Predictions of a model fitted to DFT for materials that may not exist.

Crystal, Space group, Theory, Bulk modulus [GPa]
Nd5Sb3, "P63/mcm, No. 193", ML-r2SCAN+rVV10, 65
Na15CuGe16O16Br16, P1, ML-DFT-r2SCAN, 21.3